Output of a DFT surrogate for materials that may not exist:

With ML-r²SCAN+rVV10, we obtain for Ba3Bi2Pd4 (space group C2/m, No. 12) a bulk modulus B of 51.8 GPa.
With ML-r2SCAN meta-GGA, we obtain for the (1 -2 0) facet of Cd2Mg3Nb2O12Zr (space group P-1, No. 2) an ionization potential (IP) of 6.62 eV.